Estimated by a model fitted to DFT

crystal & functional & remark & work of separation [J m⁻²] \\
\hline
cubic NaBr(110) on cubic ZnRh2O4(100) & estimated r2SCAN+rVV10 & - & 0.91 \\
cubic Co2MnSi(111) on rhombohedral BaSiF6(11-20) & estimated r2SCAN+rVV10 & this method failed a lab check: work of separation & 0.51 \\
hexagonal LaSeF(10-12) on tetragonal MgGeAs2(110) & estimated r2SCAN+rVV10 & - & 0.87 \\
tetragonal NbRu(110) on orthorhombic Y3GaO6(110) & estimated r2SCAN+rVV10 & this method failed a lab check: work of separation & 1.85 \\
monoclinic La2SiO5(100) on orthorhombic ZrO2(100) & estimated r2SCAN+rVV10 & - & 1.53 \\
cubic InTe(100) on hexagonal LaGa2(10-12) & estimated r2SCAN+rVV10 & - & 1.56 \\
hexagonal TaSi2(10-10) on cubic LaZn(111) & estimated r2SCAN+rVV10 & - & 2.91 \\
hexagonal Lu(0001) on tetragonal ThOTe(001) & estimated r2SCAN+rVV10 & this method failed a lab check: work of separation & 1.64 \\